Estimated by a model fitted to DFT

When Ag on Hf's site next to S on O's site in HfO2 [Pca21] is calculated with ML-predicted DFT-HSE06, the E$_{bind}$ ($\mathrm{Ag_{Hf}}^{-}$ + $\mathrm{S_{O}}^{4+}$ ⇌ ($\mathrm{Ag_{Hf}}$–$\mathrm{S_{O}}$)$^{3+}$, positive means attraction) is 3.96 eV.